Approximate values: calculated results with some random noise added.

Within approximate HSE06, the transition level above valence band (+1/-1) for a hydrogen interstitial defect in zinc-blende Si0.5Ge0.5 (#216, alloy in an ordered configuration) comes to about 0.8 eV.
With the approximate PBE0 functional, the transition level above valence band (-1/-2) for a vacancy of O next to a vacancy of O in monoclinic HfO2 (P21/c) works out to about 5.55 eV.
System: an iron-for-gallium substitution complexed with a fluorine-for-oxygen substitution in monoclinic Ga2O3; functional: approximate HSE06; transition level above valence band (+2/+1): -0.12 eV.
For a carbon-for-nitrogen substitution complexed with a boron-for-silicon substitution in beta-Si3N4, approximate HSE06 gives the transition level above valence band (-1/-2) as 3.26 eV.
According to approximate HSE06, the transition level above valence band (-1/-2) for a silicon-for-hafnium substitution in ferroelectric orthorhombic HfO2 equals about 5.12 eV.
